# ML estimates (not simulated directly)

crystal  symmetry  functional  elastic tensor component C33 [GPa]
K2ZnV2O7  P4_2/mnm, no. 136  ML-r²SCAN+rVV10  59